Q: What does ML-r2SCAN+rVV10 give for an isolated Bi impurity in hexagonal C [No. 194]?
A: The solution energy relative to the elemental solute is 7.61 eV.

Task: estimate the ML-r²SCAN result for orthorhombic Mg3Ni2O11Zr3 [No. 38].
Answer: bulk elastic modulus 158 GPa

Q: What does ML-BEEF-vdW, on RPBE's structures give for monoclinic Ba5Ga6O14(101) [No. 14]?
A: The H adsorption energy (BEEF-vdW) is 0.29 eV.

Q: What does ML-r²SCAN give for hexagonal In3Os3Pd2Rh [No. 189]?
A: The bulk elastic modulus is 199 GPa.

Q: What does ML-r2SCAN with HSE06 band edges give for the point defect B(Ga) in monoclinic BGa7N8 [No. 8] (remark: further charges may be stable)?
A: The (0/+) charge transition level above the VBM is 0.31 eV.

Task: estimate the ML-r2SCAN+rVV10 with HSE06 band edges result for Im-3m Mo(100) on Pnnm CaBr2(100) (remark: this method failed a lab check).
Answer: n-type Schottky barrier 2.05 eV

Task: estimate the ML-r2SCAN+rVV10 result for a-Ga–In–Zn–Al–O (31.5 at.% Ga, 6 at.% In, 1.6 at.% Zn, 1.2 at.% Al and 59.7 at.% O) (remark: a learned potential made the glass).
Answer: Young's modulus E 116 GPa

Q: What does ML-r2SCAN+rVV10 with HSE06 band edges give for Fm-3m ScSb(100) on P63/mmc WS2(0001) (remark: this method failed a lab check)?
A: The n-type Schottky barrier is 0.44 eV.

Task: estimate the ML-r²SCAN result for Sr2B2O5 [P21/c].
Answer: hole effective mass m_h* 6.0 mₑ

Task: estimate the ML-r2SCAN+rVV10 with HSE06 band edges result for P42/mnm MgSb2O6(100) on Pmc21 ScAlN2(010) [wurtzite (10-10)].
Answer: valence band offset of MgSb2O6 with respect to ScAlN2 -1.94 eV

Q: What does ML-r²SCAN give for monoclinic IrNi2Ru2 [No. 11]?
A: The G is 139 GPa.

Task: estimate the ML-r2SCAN+rVV10 with HSE06 band edges result for a tetragonal hafnium oxide (100)/rhombohedral TlErS2(0001) stack (remark: 4f levels left out).
Answer: valence band offset of HfO2 with respect to TlErS2 -2.93 eV

Task: estimate the ML-r2SCAN+rVV10 with HSE06 band edges result for the cubic platinum(100)/orthorhombic bismuth tantalate (010) interface (remark: this method failed a lab check).
Answer: n-type Schottky barrier 2.36 eV

Q: What does ML-r2SCAN+rVV10 give for C10H14N8O5 [Pmmn]?
A: The enthalpy of formation is -0.33 eV per atom.

Q: What does ML-HSE06 + spin-orbit coupling give for the GaSb0.625As0.375–Ga0.3125Al0.6875Sb heterointerface, (001) orientation, at the in-plane lattice constant of InAs (remark: this method failed a lab check)?
A: The valence band offset of GaAs0.375Sb0.625 with respect to Al0.6875Ga0.3125Sb is 0.20 eV.

Q: What does ML-r2SCAN+rVV10 give for a-NbTeSe (atomic ratio Nb:Te:Se = 21:52:27) (remark: a learned potential made the glass)?
A: The Young's modulus E is 24.2 GPa.

Q: What does ML-r²SCAN give for hexagonal FK [No. 194]?
A: The estimated E_gap is 6.69 eV.

Task: estimate the ML-r²SCAN result for Ti in an hcp Co matrix (T = 850 K).
Answer: free energy of solute segregation to grain boundaries -0.30 eV

Q: What does ML-r²SCAN give for orthorhombic AsLa3O6 [No. 36]?
A: The G is 32.6 GPa.

Task: estimate the ML-r2SCAN+rVV10 with HSE06 band edges result for Zn vacancy in ZnHgCd2Se4 [I-42m] (in the growth that favours it most) (remark: further charges may be stable).
Answer: midgap formation energy 1.53 eV

Task: estimate the ML-r2SCAN+rVV10 result for a-B–Sr–O–N (30.3 at.% B, 13.6 at.% Sr, 50.5 at.% O and 5.6 at.% N) (remark: a learned potential made the glass).
Answer: formation energy E_f -2.64 eV per atom

Task: estimate the ML-HSE06 + spin-orbit coupling result for InP/AlAs on InP(001) (remark: this method failed a lab check).
Answer: conduction band offset of AlAs with respect to InP 0.33 eV

Q: What does ML-HSEsol give for ScMoO3 [R3c]?
A: The electronic contribution to the dielectric constant is 5.24.

Q: What does ML-r²SCAN give for the point defect V(Cs)⁰ in monoclinic B3CsO9Zn4 [No. 13] (Cs-rich)?
A: The formation energy is 5.20 eV.